Estimates, from a fitted model

For each compound: ML-estimated energy gap [eV]; ML-estimated bulk modulus [GPa]; ML-estimated enthalpy of formation from the elements [eV/atom]; ML-estimated Debye temperature [kelvins]; ML-estimated thermal conductivity [W/m·K]
LiAlO3 5.22 119 -2.44 767 7.2
CsSnBr2.33Cl0.67 2.04 17.6 -1.42 141 0.53
H10Nd0.06B3.94O11 6.80 15.8 -1.68 379 2.3
Rb0.6Na1.4AgPS4 2.81 28.2 -0.83 223 0.52
Lu0.7Yb0.3VO4 3.61 147 -3.16 413 5.0
K3Ga3Si7S20 3.72 26.7 -1.04 278 1.3
K2SnF4 4.98 22.3 -2.73 232 1.1
Se0.8Te0.2 1.44 17.2 -0.01 157 1.2
Rb3PrCrSBr7 2.07 17.5 -1.79 146 0.44
Li2GeTeO5.52S0.48 4.54 49.4 -1.83 370 1.7
Sb2Se1.2S1.8 1.39 27.9 -0.27 194 1.1
KZnCl3 6.01 17.3 -1.82 200 0.9
LiEuAsSe4 1.32 32.0 -1.05 182 1.0
ZnIn2Te0.9Se3.1 1.71 36.6 -0.66 203 1.9
Cu3Bi2TeO9 1.83 94 -1.11 333 2.0
CuZn2AlS4 3.21 86 -1.05 360 4.3